Surrogate-model predictions

4H-SiC, nickel-on-silicon substitution next to a chlorine-on-carbon substitution
functional: ML-predicted HSE06
remark: shallow levels aren't counted
(0/+) level relative to the valence band maximum: 2.29 eV